Surrogate-model predictions

ML-predicted r²SCAN+rVV10 predicts that a film of hexagonal Ru(101̄0) on monoclinic As₂Te₃(100) (remark: this method failed a lab check: work of separation) has a work of separation of 2.9 J/m^2.